{"compound": "AlGaGe10SrTe7", "space_group": "P1", "system": "(001) facet, from the bulk band edges", "method": "ML-HSE06", "ionization potential (IP) [eV]": 4.4}
{"compound": "F26Mg7Sr6", "space_group": "Immm", "system": "(001) facet, from the bulk band edges", "method": "ML-HSE06", "ionization potential (IP) [eV]": 9.8}
{"compound": "IrK2Na2O4", "space_group": "P21/c", "system": "(10-2) facet, from the bulk band edges", "method": "ML-r2SCAN", "ionization potential (IP) [eV]": 2.5}
{"compound": "SrAl2O4 (strontium monoaluminate)", "space_group": "R3c", "system": "(11-20) facet, from the bulk band edges", "method": "ML-r2SCAN", "ionization potential (IP) [eV]": 6.8}
{"compound": "Cs2Fe2O(PO4)2", "space_group": "P-1", "system": "(102) surface, from the bulk band edges", "method": "ML-r²SCAN+U", "ionization potential (IP) [eV]": 6.6}
{"compound": "Cs2F4Mg", "space_group": "I4/mmm", "system": "(001) facet, from the bulk band edges", "method": "ML-r2SCAN", "ionization potential (IP) [eV]": 6.0}
{"compound": "AgCaScSe3", "space_group": "P21/m", "system": "(103) facet, from the bulk band edges", "method": "ML-r2SCAN", "ionization potential (IP) [eV]": 4.7}
{"compound": "GaN (gallium mononitride)", "space_group": "P63mc", "system": "(11-20) facet, from the bulk band edges", "method": "ML-r2SCAN", "ionization potential (IP) [eV]": 6.0}
{"compound": "Ag2BaMgO8P2", "space_group": "P-3", "system": "(11-20) facet, from the bulk band edges", "method": "ML-r2SCAN", "ionization potential (IP) [eV]": 6.5}
{"compound": "Ni2O3Sr", "space_group": "Cmmm", "system": "(101) facet, from the bulk band edges", "method": "ML-HSE06", "ionization potential (IP) [eV]": 4.8}
{"compound": "RbSeTeY", "space_group": "R3m", "system": "(10-14) facet, from the bulk band edges", "method": "ML-HSE06", "ionization potential (IP) [eV]": 4.6}
{"compound": "AlInO4Zn", "space_group": "P2/m", "system": "(201) facet, from the bulk band edges", "method": "ML-r2SCAN", "ionization potential (IP) [eV]": 6.5}
{"compound": "AgScAs2O8·2H2O", "space_group": "P-1", "system": "(001) facet, from the bulk band edges", "method": "ML-r2SCAN", "ionization potential (IP) [eV]": 6.9}
{"compound": "Mg2OTe", "space_group": "Pmmn", "system": "(010) surface, from the bulk band edges", "method": "ML-r2SCAN", "ionization potential (IP) [eV]": 4.4}
{"compound": "AuCuS4Sc2", "space_group": "Pmc21", "system": "(012) facet, from the bulk band edges", "method": "ML-r²SCAN+rVV10", "ionization potential (IP) [eV]": 5.7}
{"compound": "AsBa2PZn", "space_group": "Cmc21", "system": "(112) facet, from the bulk band edges", "method": "ML-HSE06", "ionization potential (IP) [eV]": 3.0}
{"compound": "Cs3H9Tl2", "space_group": "R-3c", "system": "(01-12) facet, from the bulk band edges", "method": "ML-r²SCAN+rVV10", "ionization potential (IP) [eV]": 4.6}
{"compound": "As6O24SrZr4", "space_group": "R-3", "system": "(0001) facet, from the bulk band edges", "method": "ML-r2SCAN", "ionization potential (IP) [eV]": 8.1}
{"compound": "Br2CuH10IN2O11S2", "space_group": "P-1", "system": "(1-10) facet, from the bulk band edges", "method": "ML-HSE06", "ionization potential (IP) [eV]": 7.2}
{"compound": "OPrS", "space_group": "Cmce", "system": "(311) facet, from the bulk band edges", "method": "ML-r2SCAN", "remark": "4f levels left out", "ionization potential (IP) [eV]": 4.5}
{"compound": "CdGaSb3", "space_group": "Pna21", "system": "(010) facet, from the bulk band edges", "method": "ML-r2SCAN", "ionization potential (IP) [eV]": 4.6}
{"compound": "AlCCl4CuS", "space_group": "P-1", "system": "(001) facet, from the bulk band edges", "method": "ML-r²SCAN+rVV10", "ionization potential (IP) [eV]": 6.8}
{"compound": "As2HgO7Sr", "space_group": "P-1", "system": "(100) facet, from the bulk band edges", "method": "ML-HSE06", "ionization potential (IP) [eV]": 7.8}
{"compound": "BaLiSe3Y", "space_group": "Cmcm", "system": "(001) facet, from the bulk band edges", "method": "ML-HSE06", "ionization potential (IP) [eV]": 5.2}
{"compound": "FePO4 (iron(III) phosphate)", "space_group": "Cmcm", "system": "(010) facet, from the bulk band edges", "method": "ML-r²SCAN+U", "ionization potential (IP) [eV]": 9.1}
{"compound": "MnSr5Te6", "space_group": "C2/m", "system": "(51-1) facet, from the bulk band edges", "method": "ML-HSE06", "ionization potential (IP) [eV]": 4.7}
{"compound": "AsInO6Si", "space_group": "P312", "system": "(20-21) facet, from the bulk band edges", "method": "ML-r2SCAN", "ionization potential (IP) [eV]": 8.5}
{"compound": "C14H15N3OS", "space_group": "P21", "system": "(102) facet, from the bulk band edges", "method": "ML-HSE06", "ionization potential (IP) [eV]": 5.8}
{"compound": "Ca4Mn3O10", "space_group": "Cmce", "system": "(101) facet, from the bulk band edges", "method": "ML-r²SCAN+U", "ionization potential (IP) [eV]": 6.0}
{"compound": "AgMnO5P", "space_group": "Imm2", "system": "(010) facet, from the bulk band edges", "method": "ML-r²SCAN+U", "ionization potential (IP) [eV]": 6.6}
{"compound": "C16H18ClN3O2", "space_group": "P-1", "system": "(100) facet, from the bulk band edges", "method": "ML-r2SCAN", "ionization potential (IP) [eV]": 5.4}
{"compound": "FeMg4Mn2NiO8", "space_group": "I4/mmm", "system": "(112) facet, from the bulk band edges", "method": "ML-r²SCAN+U", "ionization potential (IP) [eV]": 3.7}